Output of a DFT surrogate:

When a-Ga$_{20}$Sb$_{19}$Se$_{15}$Te$_{46}$ is calculated with ML-r²SCAN+D3 (remark: a learned potential made the glass), the estimated gap without tail states is 1.24 eV.
When a-MgSiO$_x$N$_y$ (Mg:Si = 57:43, O:N = 62:38) is calculated with ML-DFT (r2SCAN) (remark: a learned potential made the glass), the estimated gap with tail states is 3.03 eV.
When a-SiMgO$_x$N$_y$ (Si:Mg = 63:37, O:N = 92:8) is calculated with ML-DFT (r2SCAN) (remark: a learned potential made the glass), the estimated gap with tail states is 3.78 eV.
We ran ML-DFT (r2SCAN) on a-GaSrO$_x$N$_y$ (Ga:Sr = 84:16, O:N = 60:40) (remark: a learned potential made the glass) and found that its estimated gap with tail states is 2.37 eV.